Surrogate-model predictions

| crystal | space group | system | theory | remark | result |
|---|---|---|---|---|---|
| monoclinic HfO2 | P21/c | extra, interstitial nitrogen atom beside substitutional beryllium on the hafnium sublattice | ML-estimated HSE06 | shallow levels aren't counted | (0/-1) level measured from the valence band maximum 2.88 eV |
| 4H-SiC | - | nearest-neighbor pair of Sc on the Si site and Ru on the C site | ML-HSE06 | shallow levels aren't counted | location of ε(+3/+2) above the valence band edge 1.06 eV |